Surrogate-model predictions for real and hypothetical materials (not calculations):

Task: estimate the ML-r2SCAN result for crystalline Ta3Rh on amorphous HfO2 (remark: a learned potential made the glass; this method failed a lab check).
Answer: effective work function 3.85 eV